Surrogate-model predictions

crystal, theory, remark, work of separation W_sep [J/m2]
monoclinic Ga2O3(100)/InI(010), ML-estimated r²SCAN+rVV10, -, 0.39
SiC2N4(110)/SiGe(110), ML-estimated r²SCAN+rVV10, -, 0.88
Fe2B(101)/ScAlCO(01-12), ML-estimated r²SCAN+rVV10, this method failed a lab check: work of separation, 1.65
PdHg(110)/Si(110), ML-estimated r²SCAN+rVV10, this method failed a lab check: work of separation, 2.18
Fe3Al2Si3(001)/CdO(100), ML-estimated r²SCAN+rVV10, -, 2.09
Nb3Te(111)/PbS(111), ML-estimated r²SCAN+rVV10, this method failed a lab check: work of separation, 2.33
Imm2 Cu2GeTe3(101) on Fm-3m Pb(111), ML-estimated r²SCAN+rVV10, -, 0.94
CsS(011)/Cu2ZnSiS4(010), ML-estimated r²SCAN+rVV10, -, 0.26
Sc2C(01-11)/TaMoN(001), ML-estimated r²SCAN+rVV10, -, 2.59
Tc(10-11)/Si(100), ML-estimated r²SCAN+rVV10, this method failed a lab check: work of separation, 3.57
Pd3Te2(021)/CaZn2P2(0001), ML-estimated r²SCAN+rVV10, this method failed a lab check: work of separation, 1.21
VC(001) (rock salt structure)–Cu(111) interface, ML-estimated r²SCAN+rVV10, "this method has passed no lab check, and failed one on pairs that react", 2.45
P63mc Ru7B3(10-10) on P42/mnm MoO2(100), ML-estimated r²SCAN+rVV10, -, 1.84
MoSi2(110)/Pr2O2Te(103), ML-estimated r²SCAN+rVV10, this method failed a lab check: work of separation, 1.37
P4/mcc NbTe4(111) on P63/mmc Ti2AlC(0001), ML-estimated r²SCAN+rVV10, -, 3.07
Rh(111) on TiC(001) (rock salt structure), ML-estimated r²SCAN+rVV10, "this method has passed no lab check, and failed one on pairs that react", 3.63